{"formula": "orthorhombic LuAuS3 (lutetium gold sulfide)", "sg": "P212121", "xc": "ML-DFT (r2SCAN)", "rigidity modulus [GPa]": 22.4}
{"formula": "amorphous Al58As42 oxynitride with 18% N", "xc": "ML-DFT (r2SCAN)", "remark": "a learned potential made the glass", "energy of formation (E_form) [eV atom⁻¹]": -2.32}
{"formula": "rhombohedral NaYS2 (sodium yttrium sulfide)", "sg": "R-3m", "case": "(10-14)-oriented surface, from the bulk band edges", "xc": "ML-r2SCAN+rVV10", "valence band maximum below the vacuum level [eV]": 5.47}
{"formula": "P", "sg": "R-3m", "case": "dilute Si solute", "xc": "ML-r2SCAN+rVV10", "enthalpy of dissolution of the solute from its elemental form [eV]": 0.51}
{"formula": "cubic Li6Nb3Si2Sn(100)", "sg": "F-43m", "xc": "an ML model of the study of adsorption in HSE06 (starting from r2SCAN's structures)", "HSE06-calculated hydrogen adsorption energy ΔE_H [eV]": -0.90}
{"formula": "I-42m Cu2CdGeTe4(110) on F-43m BeTe(110), fit 2", "xc": "ML-r2SCAN+rVV10 with HSE06 band edges", "valence band step from BeTe to Cu2CdGeTe4 [eV]": 0.31}
{"formula": "orthorhombic Hf2IrPtSnBi", "sg": "Pmm2", "xc": "ML-DFT (r2SCAN)", "K0 [GPa]": 150}
{"formula": "monoclinic Li3TaO4 (lithium orthotantalate)", "sg": "C2/c", "case": "W_Ta center", "xc": "ML-DD-RSH-CAM", "remark": "further charges may be stable", "(+/0) level relative to the valence band maximum [eV]": 5.12}
{"formula": "orthorhombic Na6WSeO9", "sg": "Fddd", "xc": "ML-DFT (r2SCAN)", "remark": "without LO-TO splitting", "highest phonon wavenumber at q = 0 (without LO–TO splitting) [1/cm]": 803}
{"formula": "glassy Si0.93Al0.07O1.79N0.11", "xc": "ML-hybrid DFT (HSE06)", "remark": "a learned potential made the glass", "estimated bandgap energy with band tails included [eV]": 5.56}
{"formula": "cubic Ta (tantalum)", "sg": "Im-3m", "case": "dilute Sn impurity", "xc": "ML-DFT (r2SCAN)", "enthalpy of dissolution of the solute from its elemental form [eV]": -0.36}
{"formula": "Au3In on CdTe(110)", "xc": "ML-DFT (r2SCAN)", "specific interfacial energy [J m⁻²]": 0.40}